Calculated results with some random noise added

| Formula | Symmetry | System | Functional | Remark | Result |
|---|---|---|---|---|---|
| monoclinic HfO2 | - | La–W complex (LaHf–WHf) | approximate HSE06 | the host may rearrange around La_Hf(+2) | binding energy (positive if they attract) (Fermi level at the host's own trapped hole's level) -0.07 eV |
| α-Al2O3 | R-3c | C on O's site next to Si on Al's site | approximate HSE06 | - | binding energy (positive if they attract) (C_O(-2) + Si_Al(-1) → C_O–Si_Al(-3)) 1.05 eV |